Neither calculated nor measured, every value below is a machine-learned model's estimate of what the named method would find. Some random noise has been added.

The ML-predicted HSE06 prediction for the defect-pair binding energy (all species neutral, positive for attraction) of an interstitial Ta atom and a single Ni atom replacing Al side by side in wurtzite AlN is 5.4 eV.
In the ML-predicted HSE06 description of an extra Al atom between lattice sites held at a monovacancy with two As substituted in its first shell in silicon, the neutral-interstitial binding energy is 5.3 eV.
In this work, the binding energy (neutral pair relative to its separate neutral parts, positive if bound) for a single Sr atom replacing Si adjacent to the F-on-Ge substitution in SiGe (F-43m) at the ML-predicted HSE06 level is about 3.94 eV.
Q: What is the ML-predicted r2SCAN+rVV10 relaxed adhesion energy (work per area to split the interface, minimized over which surface keeps the impurity) for In2O3(11-20) (corundum structure) covered first with 3/4 ML of Ti and then with Pt(111) (remark: this method failed a lab check: a work of adhesion's change between two substrates)? A: about 4.60 J/m².
Entry for Pt at a site normally held by Si paired with Zn occupying one Ge site at nearest-neighbour distance in SiGe, ordered as zinc blende (the real alloy is random): ML-predicted HSE06 binding energy (drop in energy from two distant neutral defects to one neutral pair) = 0.7 eV.
When an overlayer of Ir(001) on IrO2(101) (rutile structure) with 2.7 atoms of Cl per square nanometre at the buried interface (remark: this method has passed no lab check, and failed one on pairs that react) is treated with ML-predicted r2SCAN+rVV10, the relaxed work of adhesion is about 1.77 J/m2.
Modelling a pair of adjacent defects in Ge comprising one Fe atom in an interstitial position and Au occupying one Ge site with ML-predicted HSE06, one finds that the defect-pair binding energy (all species neutral, positive for attraction) is 0.9 eV.
Estimated neutral binding energy (referenced to the two isolated neutral defects, positive if pairing is favoured) for vanadium at a site normally held by Zn next to an extra Zr atom between lattice sites in ZnTe (F-43m) (ML-predicted HSE06): 1.75 eV.
For a layer of CuZn(110) on a substrate of Sr2TiO4(001) (K2NiF4 structure) with Cl at a dose of 1.3e15 cm^-2 sandwiched between them (remark: not checked against measurements), the ML-predicted r2SCAN impurity-modified work of separation is 0.4 J/m².
Here the work of separation for the Re(0001)/WO3(010) (monoclinic tungsten trioxide structure) interface after the addition of 11.7 atoms/nm² of C (remark: not checked against measurements) is given by ML-predicted r2SCAN as about 0.5 J/m².
With exchange and correlation described by ML-predicted HSE06, the sequential binding energy (energy with which the preformed neutral cluster holds one further neutral interstitial) for the Ta_i defect bound to a vacancy with three Sb on neighbouring lattice sites in silicon is 2.1 eV.
Using ML-predicted HSE06, we find that the pairing energy (isolated neutral defects minus neutral pair, positive if bound) for the nearest-neighbour pair of interstitial Zn and a single N atom replacing O in rutile TiO2 is about 2.7 eV.
ML-predicted r2SCAN+rVV10 work of separation (relaxed separated slabs minus the joined interface, per unit area, with the impurity on its preferred side) for Pd(111) on HfO2(101) (tetragonal zirconia structure) with 8.9e14 atoms/cm² of O trapped beneath the film (remark: this method failed a lab check: a work of adhesion's change between two substrates): about 0.84 J/m2.
